Machine-learning estimates for materials that may not exist (not calculations)

According to ML-r²SCAN+rVV10, Al(111) on ReO3(110) (rhenium trioxide structure) (remark: this method failed a lab check) has a work of separation of 1.9 J/m2.
According to ML-r²SCAN+rVV10, the Sn (100)–calcite-structured MgCO₃ (101̄4) interface (remark: this method failed a lab check) has a work of separation of 0.3 J/m2.
According to ML-r²SCAN+rVV10, the Pd (001)–ζ-Fe2N-structured Mo₂C (110) interface (remark: this method failed a lab check) has a work of separation of 4.3 J/m2.
According to ML-r²SCAN+rVV10, the Ir (111)–TiO2-terminated cubic perovskite-structured SrTiO₃ (001) interface (remark: this method failed a lab check) has a work of separation of 1.5 J/m2.
According to ML-r²SCAN+rVV10, the Ag (111)–MnP-structured PtSi (210) interface (remark: this method failed a lab check) has a work of separation of 2.1 J/m2.
At the ML-r²SCAN+rVV10 level, the Nb (110)–thortveitite-structured Sc₂Si₂O₇ (110) interface (remark: this method failed a lab check) shows a work of separation of 1.5 J/m2.
According to ML-r²SCAN+rVV10, the TiN (001)–α-MoB-structured MoB (110) interface (remark: this method failed a lab check) has a work of separation of 2.2 J/m2.
According to ML-r²SCAN+rVV10, the Tl (0001)–Ca-terminated orthorhombic perovskite-structured CaZrO₃ (010) interface (remark: this method failed a lab check) has a work of separation of 0.6 J/m2.